{"formula": "Cd6TeO5", "sg": "Pmm2, orthorhombic", "xc": "ML-r²SCAN+rVV10", "predicted bandgap energy [eV]": 0.00}
{"formula": "CsTbGeS4", "sg": "P212121, orthorhombic", "xc": "ML-r²SCAN and r²SCAN+rVV10", "static εr": 9.1}
{"formula": "Mn3Pd/a-HfO2 stack", "xc": "ML-r2SCAN", "remark": "a learned potential made the glass; this method failed a lab check", "effective work function [eV]": 4.24}
{"formula": "rhombohedral Sb (0001)/monoclinic B4C (010) interface, coincidence cell 2", "xc": "ML-r²SCAN+rVV10", "remark": "this method failed a lab check", "work of interfacial separation [J/m²]": 1.95}
{"formula": "Nb2AlC/H-terminated diamond (111) interface", "xc": "ML-r²SCAN with HSE06 band edges", "remark": "this method failed a lab check", "φBn [eV]": 4.80}
{"formula": "amorphous Al23Ge7Te70", "xc": "ML-r²SCAN+D3", "remark": "a learned potential made the glass", "energy of formation [eV/atom]": -0.16}
{"formula": "Na2AgMo3As3S3", "sg": "C2/c, monoclinic", "case": "at 300 K", "xc": "ML-r²SCAN+rVV10", "isotopically pure κph [W/mK]": 4.0}
{"formula": "Ba2ZnN2", "sg": "I4/mmm", "case": "Li on Zn's site", "xc": "ML-DD-RSH-CAM", "remark": "further charges may be stable", "transition level ε(0/1-) measured from the VBM [eV]": 0.66}
{"formula": "Nb3Sn/Ge (110) interface", "xc": "ML-r²SCAN with HSE06 band edges", "remark": "this method failed a lab check", "φBn [eV]": 0.52}
{"formula": "HfGe2O6", "sg": "P42/mnm, tetragonal", "xc": "ML-r2SCAN", "electronic part of the relative permittivity at the r²SCAN level": 4.27}
{"formula": "Hf2Zr3Al4Ga6Ir10", "sg": "P21/c", "xc": "ML-r2SCAN", "modulus of elasticity in shear [GPa]": 100}
{"formula": "In0.9375Al0.0625P/In0.25Al0.6875Ga0.0625As on Ge(110)", "xc": "ML-HSE06 with spin–orbit coupling", "remark": "this method failed a lab check", "CBO (In0.25Al0.6875Ga0.0625As − In0.9375Al0.0625P) [eV]": 0.20}